In0.5Ga0.5As0.5P0.5/InAlP (In fraction 0.6875) heterostructure on a (001) In0.5625Ga0.4375P substrate
functional: ML-HSE06 + spin-orbit coupling
remark: this method failed a lab check
conduction band offset ΔE_c (positive if lower in In0.5Ga0.5As0.5P0.5): 0.40 eV